| Compound | Symmetry | Method | Remark | ω_max(Γ) [cm^-1] |
|---|---|---|---|---|
| rhombohedral Al4RaS7 | #148 | ML-r2SCAN meta-GGA | without LO-TO splitting | 521 |
| rhombohedral niobium titanium phosphate | #161 | ML-r2SCAN meta-GGA | without LO-TO splitting | 1283 |
| CaPdBi3 | Cmmm | ML-r2SCAN meta-GGA | without LO-TO splitting | 181 |
| triclinic Sm2As4O9 | #2 | ML-r2SCAN+rVV10 | without LO-TO splitting | 863 |
| orthorhombic Zn2PF | #33 | ML-r2SCAN meta-GGA | without LO-TO splitting | 458 |
| HoMoO4Br | C2/m | ML-r2SCAN meta-GGA | without LO-TO splitting | 971 |
| orthorhombic ZrNbNi6 | #25 | ML-r2SCAN meta-GGA | without LO-TO splitting | 276 |
| tetragonal CeHf3Pb4O16 | #119 | ML-r2SCAN meta-GGA | without LO-TO splitting | 683 |
| La2ZnNi3Bi2S11 | P-1 | ML-r2SCAN+rVV10 | without LO-TO splitting | 400 |
| trigonal La6Al2SiS14 | #143 | ML-r2SCAN meta-GGA | without LO-TO splitting | 542 |
| monoclinic InBBi2O6 | #5 | ML-r2SCAN+U | without LO-TO splitting | 1117 |
| ZnBiGaTe4 | I-4 | ML-r2SCAN meta-GGA | without LO-TO splitting | 201 |
| SmAgSe2 | I41md | ML-r2SCANh | without LO-TO splitting | 180 |
| tetragonal Na2U2SnO8F2 | #141 | ML-r2SCAN meta-GGA | without LO-TO splitting | 866 |
| tetragonal PbBiSeSF | #119 | ML-HSE06+D3 | without LO-TO splitting | 279 |
| monoclinic Na2Li4Be6As3P3 | #3 | ML-r2SCAN meta-GGA | without LO-TO splitting | 624 |
| Ga2Ti2O7 | C2/m | ML-r2SCAN meta-GGA | without LO-TO splitting | 933 |
| monoclinic Sr2CrMoO6 | #12 | ML-r2SCAN+U | without LO-TO splitting | 816 |
| YLuBi14Au8O36 | P-1 | ML-r2SCAN meta-GGA | without LO-TO splitting | 683 |
| tetragonal calcium orthoborate | #131 | ML-r2SCAN meta-GGA | without LO-TO splitting | 1367 |
| monoclinic Zn6Sc2Al4O15 | #5 | ML-r2SCANh | without LO-TO splitting | 738 |
| MgCuMnO4 | Imma | ML-r2SCAN+U | without LO-TO splitting | 677 |
| orthorhombic Ti2CuAl5 | #55 | ML-r2SCAN meta-GGA | without LO-TO splitting | 387 |
| tetragonal KRbBeZn4HgTe8 | #81 | ML-r2SCAN+rVV10 | without LO-TO splitting | 397 |
| tetragonal CaZrN2 | #129 | ML-r2SCAN meta-GGA | without LO-TO splitting | 736 |
| Sr2InMoO5N | Cmc21 | ML-r2SCAN meta-GGA | without LO-TO splitting | 1019 |
| monoclinic LuGdO4 | #14 | ML-r2SCAN meta-GGA | without LO-TO splitting | 866 |
| CaTm2Ge3MoO13 | Pm | ML-r2SCAN meta-GGA | without LO-TO splitting | 923 |
| MgC2O4·2H2O | Fddd | ML-r2SCAN+rVV10 | without LO-TO splitting | 3537 |
| triclinic copper(II) hexafluoroantimonate | #2 | ML-r2SCAN+rVV10 | without LO-TO splitting | 699 |
| cubic AsGaCr4S8 | #216 | ML-r2SCAN meta-GGA | without LO-TO splitting | 388 |
| C4H4CoN2O10V4 | P21/m | ML-r2SCAN meta-GGA | without LO-TO splitting | 3354 |